Approximate values from a learned model.

ScRh3O6 in Cmmm / ML-r²SCAN / predicted Eg: 0.00 eV
monoclinic Na₂MgSi₅O₁₂ in P2/c, monoclinic, Li_Mg defect, at the chemical potential limit most favorable to the defect / ML-r²SCAN with HSE06 band edges (remark: further charges may be stable) / formation energy with the Fermi level at midgap: -0.07 eV
monoclinic ScMg₃Rh₃ in Pm, monoclinic / ML-r²SCAN / predicted Eg: 0.00 eV
In₀.₀₆₂₅Ga₀.₉₃₇₅As₀.₂₅Sb₀.₇₅/GaAs heterostructure, strained to GaP (001) / ML-HSE06 with spin–orbit coupling (remark: this method failed a lab check) / valence band offset Ev(In₀.₀₆₂₅Ga₀.₉₃₇₅As₀.₂₅Sb₀.₇₅) − Ev(GaAs): 1.02 eV
bilayer AgC2N2H2Se2Cl / ML-r²SCAN+rVV10 (remark: this method failed a lab check) / work of adhesion: 0.308 J m⁻²
orthorhombic MgNi₃As₂ in Cmcm, orthorhombic / ML-r²SCAN / bulk modulus B: 131 GPa
monoclinic TaFeNiB₂ in P2/m, monoclinic / ML-r²SCAN / ħω_p: 2.82 eV
RhPSe in P213, N on Se's site, in the growth that favours it most / ML-r²SCAN with HSE06 band edges (remark: further charges may be stable) / formation energy with the Fermi level at midgap: 3.21 eV